README: all listed values are machine-learned estimates of what the stated method would give and should not be cited as calculations or measurements. Some random noise has been added.

The short answer is that the ML-predicted HSE06 attachment energy (one extra neutral interstitial joining a neutral cluster, positive if bound) for the complex formed when a single Al interstitial joins the dopant-decorated vacancy S4V in silicon is 1.1 eV.
The ML-predicted r2SCAN dopant segregation energy (best interface site relative to the semiconductor interior, negative if the interface is preferred) for the LaGe/Ge(110) interface with an interstitial Au atom (remark: an idealized interface) is -2.9 eV.
Within the ML-predicted HSE06 approximation, the defect-pair binding energy (all species neutral, positive for attraction) for SiGe, ordered as zinc blende (the real alloy is random) with substitutional Al on the Si site sitting right next to Ru at an interstitial site takes the value 1.3 eV.
For an interface between Zr5Si3 and Si(111) containing Zn on the Si sublattice (remark: an idealized interface), the bulk-to-interface transfer energy (dopant energy at the best interface site minus that in the semiconductor) at the ML-predicted r2SCAN level of theory is -1.7 eV.
We report the ML-predicted HSE06 neutral-state binding energy for one Li atom in place of a host B atom next to interstitial Ti in cubic BN as about 9.45 eV.
Based on ML-predicted HSE06, the neutral-state binding energy for the Ba_Si substitutional defect immediately neighbouring one S atom in an interstitial position in Si is estimated at about 2.55 eV.
Evaluating the association energy (energy released on pairing, with all species neutral) for one Sb atom in place of a host Ge atom directly beside the Re-on-Ge substitution in Ge (Fd-3m) with ML-predicted HSE06 gives 1.27 eV.
In ML-predicted HSE06, the pair binding energy associated with Y at a site normally held by Si and one H atom in an interstitial position on neighbouring sites in ZrSiO4 (I41/amd) (remark: all defects neutral) is 5.9 eV.
The dopant segregation energy (positive if the dopant prefers the semiconductor interior to every interface site) obtained with ML-predicted r2SCAN for the F_i defect at an interface site in the Yb3Ge5/Ge(111) stack (remark: an idealized interface) is -2.72 eV.
The value we adopt for the ML-predicted HSE06 complex binding energy (sum of the two neutral formation energies minus that of the neutral pair) of Hf on the La sublattice and the N-on-O substitution on neighbouring sites in rhombohedral LaAlO3 is 3.8 eV.
Here the pair binding energy (neutral charge states, negative if unbound) for the Pd-on-Zn substitution in the first coordination shell of interstitial Sc in ZnSe (F-43m) is given by ML-predicted HSE06 as 3.1 eV.
The value we adopt for the ML-predicted HSE06 pair binding energy (neutral charge states, negative if unbound) of a defect pair in germanium with an extra S atom between lattice sites next to vanadium at a site normally held by Ge is about 1.42 eV.
The ML-predicted HSE06 number for the pair binding energy (energy of the isolated neutral defects minus that of the neutral pair) of the Cr_Si substitutional defect and a single Bi atom replacing Si on neighbouring sites in SiGe (F-43m) is about 1.2 eV.
